CoAl (110) on top of KBr (001) by ML-r2SCAN+rVV10 (remark: this method failed a lab check) → work of separation 0.33 J/m²